# Neural-network predictions for known or invented materials (not calculations)

## hexagonal CoIn₂AlO₆ (P6̄m2, #187), (0001) surface
ML-r2SCAN+U results
surface energy: 1.52 J/m²

## V3PdC2 (P63/mmc), (20-21) surface
ML-DFT (PBEsol) results
surface energy: 2.45 J/m²

## rhombohedral ordered Ta₀.₅Nb₀.₅N (R3̄m, #166), (101̄1) surface
ML-DFT (r2SCAN) results
surface energy: 2.00 J/m²

## Cd2ScSbO3 (P4/nmm), (001) surface
ML-r2SCAN+rVV10 results
surface energy: 0.61 J/m²

## triclinic Pr₂Co(SO₄)₂(TeO₃)₂ (P1̄, #2), (010) surface
ML-r2SCAN+U results
surface energy: 0.43 J/m²

## tetragonal Be₇Mn₈SnGe₁₆P₃₂ (I4̄, #82), (120) surface
ML-DFT (r2SCAN) results
surface energy: 0.95 J/m²

## orthorhombic Li₂Au₅Al (Pbam, #55), (231) surface
ML-r2SCAN+rVV10 results
surface energy: 1.13 J/m²

## Ti2PdBi (P-3m1), (0001) surface
ML-r2SCAN+rVV10 results
surface energy: 0.26 J/m²

## orthorhombic SrTa₃O₄ (Cmmm, #65), (010) surface
ML-DFT (r2SCAN) results
surface energy: 0.98 J/m²

## tetragonal Hf₃N₂ (I4/mmm, #139), (110) surface
ML-DFT (r2SCAN) results
surface energy: 1.88 J/m²

## orthorhombic NiTiTe₄ (Pbcm, #57), (010) surface
ML-r2SCAN+rVV10 results
surface energy: 0.24 J/m²

## cubic Ca₃YO (Pm3̄m, #221), (221) surface
ML-DFT (PBEsol) results
surface energy: 0.70 J/m²